- ML HfSe2/Ir (111) interface: ML-r2SCAN+rVV10 Wad (unrelaxed) 1.15 J/m²
- ML Bi2Te3/Mo (111) interface: ML-r2SCAN+rVV10 Wad (unrelaxed) 2.90 J/m²
- ML WSi2N4/PdTe2 interface: ML-r2SCAN+rVV10 Wad (unrelaxed) 0.27 J/m²
- monolayer ZrSe2 on PdTe2: ML-r2SCAN+rVV10 Wad (unrelaxed) 0.27 J/m²
- ML TiS3/In (101) interface: ML-r2SCAN+rVV10 Wad (unrelaxed) 0.51 J/m²
- monolayer Bi2Te3 on Pb(100): ML-r2SCAN+rVV10 Wad (unrelaxed) 0.39 J/m²
- ML MoS2/Re (0001) interface: ML-r2SCAN+rVV10 Wad (unrelaxed) 1.61 J/m²
- ML MoTe2/Zn (0001) interface: ML-r2SCAN+rVV10 Wad (unrelaxed) 0.47 J/m²
- monolayer MoSSe (Se side down) on Cd(10-10): ML-r2SCAN+rVV10 Wad (unrelaxed) 0.43 J/m²
- monolayer GaTe on As(0001): ML-r2SCAN+rVV10 Wad (unrelaxed) 0.21 J/m²
- ML PtTe2/Cd (10-10) interface: ML-r2SCAN+rVV10 Wad (unrelaxed) 0.52 J/m²